Estimates for ideal, clean interfaces

We ran ML-estimated r2SCAN+rVV10 on orthorhombic zirconium monosilicide (001) grown on trigonal zirconium ditelluride (0001) and found that its W_sep is 1.03 J m⁻².

When Pbcn W2C(101) on Pm-3m ScAl3(110) is calculated with ML-estimated r2SCAN+rVV10, the W_sep is 4.11 J m⁻².